Estimated by a model fitted to DFT

Formula  System  Method  Binding energy (positive if they attract) (Fermi level at the valence band's top) [eV]
zinc-blende SiC  complex of a B atom occupying a C site and W at a C site  ML-predicted HSE06  0.33